Crystal & Symmetry & Theory & Remark & Result \\
\hline
AcIn4Bi3Se4 & F23 & ML-HSE & - & electronic permittivity 13.0 \\
PdBe/amorphous ZrO2, with 4.5 interfacial O atoms per nm² & - & ML-r²SCAN & a learned potential made the glass & unrelaxed work of separation 4.15 J/m² \\